{"formula": "CsInO₂", "sg": "I4₁/amd, tetragonal", "case": "(100) surface plane", "xc": "ML-r2SCAN+rVV10", "ionization potential [eV]": 4.01}
{"formula": "SrLaSn₂SiP₃S₁₂", "sg": "P1, triclinic", "case": "(201) surface plane", "xc": "ML-r2SCAN+rVV10", "ionization potential [eV]": 5.84}
{"formula": "Tl₆Ge₂O₇", "sg": "P3̄, trigonal", "case": "(101̄0) surface plane", "xc": "ML-r²SCAN", "ionization potential [eV]": 4.94}
{"formula": "Cs₂NaInAs₂", "sg": "Ibam, orthorhombic", "case": "(010) surface plane", "xc": "ML-r2SCAN+rVV10", "ionization potential [eV]": 1.77}
{"formula": "Ba₂Br₃F₁₃", "sg": "P1̄, triclinic", "case": "(11̄1) surface plane", "xc": "ML-r²SCAN", "ionization potential [eV]": 7.76}
{"formula": "Sm₃HfO₅N", "sg": "Cmc2₁, orthorhombic", "case": "(110) surface plane", "xc": "ML-r²SCAN", "remark": "4f levels left out", "ionization potential [eV]": 4.51}
{"formula": "RbCdPO₄", "sg": "P2₁, monoclinic", "case": "(001) surface plane", "xc": "ML-r²SCAN", "ionization potential [eV]": 5.49}
{"formula": "AsSe", "sg": "P2₁/c, monoclinic", "case": "(100) surface plane", "xc": "ML-r2SCAN+rVV10", "ionization potential [eV]": 5.46}
{"formula": "Cs₄Mg₃Cd₃Te₈", "sg": "I222, orthorhombic", "case": "(001) surface plane", "xc": "ML-r2SCAN+rVV10", "ionization potential [eV]": 2.95}
{"formula": "YLuSnI₂", "sg": "P3̄m1, trigonal", "case": "(101̄6) surface plane", "xc": "ML-r2SCAN+rVV10", "ionization potential [eV]": 4.15}
{"formula": "ordered MgSe₀.₅S₀.₅", "sg": "P4̄m2, tetragonal", "case": "(112) surface plane", "xc": "ML-r²SCAN", "ionization potential [eV]": 6.49}
{"formula": "Mn₅SiO₁₂", "sg": "Cmmm, orthorhombic", "case": "(130) surface plane", "xc": "ML-r²SCAN", "ionization potential [eV]": 7.03}
{"formula": "LaAl₃CdTe₈", "sg": "P2₁, monoclinic", "case": "(001) surface plane", "xc": "ML-r2SCAN+rVV10", "ionization potential [eV]": 5.39}
{"formula": "Fr₃KTe₂O₈", "sg": "P3̄m1, trigonal", "case": "(112̄2) surface plane", "xc": "ML-r2SCAN+rVV10", "ionization potential [eV]": 5.45}
{"formula": "LuAgO₂", "sg": "I4₁/amd, tetragonal", "case": "(101) surface plane", "xc": "ML-r2SCAN+rVV10", "ionization potential [eV]": 5.02}
{"formula": "LaCrO₃", "sg": "R3̄, rhombohedral", "case": "(21̄1̄3) surface plane", "xc": "ML-r²SCAN", "ionization potential [eV]": 4.27}
{"formula": "YAlI2Br4", "sg": "P-1", "case": "(1-12) surface", "xc": "ML-r2SCAN+rVV10", "ionization potential [eV]": 6.96}
{"formula": "Hg₃Cd₄Te₇", "sg": "C2, monoclinic", "case": "(210) surface plane", "xc": "ML-r²SCAN", "ionization potential [eV]": 5.37}
{"formula": "LaCu2O4", "sg": "C2/c", "case": "(010) surface", "xc": "ML-r2SCAN+U+rVV10", "ionization potential [eV]": 4.98}
{"formula": "K₂Si₂O₅", "sg": "Ibam, orthorhombic", "case": "(101) surface plane", "xc": "ML-r²SCAN", "ionization potential [eV]": 4.78}
{"formula": "MgCoH₃", "sg": "P2₁/c, monoclinic", "case": "(111̄) surface plane", "xc": "ML-r²SCAN", "ionization potential [eV]": 3.76}
{"formula": "ErIn₃Ge₁₂Se₁₈", "sg": "R3̄, rhombohedral", "case": "(112̄0) surface plane", "xc": "ML-r2SCAN+rVV10", "remark": "4f levels left out", "ionization potential [eV]": 5.17}
{"formula": "ordered In₀.₂₅Al₀.₇₅As", "sg": "R3m, rhombohedral", "case": "(101̄7) surface plane", "xc": "ML-r²SCAN", "ionization potential [eV]": 5.44}
{"formula": "ScVO₄", "sg": "I4̄, tetragonal", "case": "(100) surface plane", "xc": "ML-r²SCAN", "ionization potential [eV]": 8.15}